Estimates, from a fitted model

Columns: ML-estimated lattice constant c [angstroms]; ML-estimated shear modulus μ [GPa]; ML-estimated average atomic volume [Å³]
BaLa2CoSe5 (I4/mcm, No. 140): 12.9 27.7 27
KZnAl3H12 (R3, No. 146): 10.8 9.1 13.6
Ba3Ge4Mo6O23 (P-62m, No. 189): 10.1 47.1 14.3
RbB0.25Ga0.75O2 (R-3c, No. 167): 9.4 24.8 16.2
GdCePd7 (P63/mmc, No. 194): 10.1 54 17.2
CeFeGeH (P4/nmm, No. 129): 7.1 45.4 16.0
K3NdSi2S7 (P63/mcm): 12.2 14.8 26
AlHoIn (P6/mmm, No. 191): 4.76 42.0 23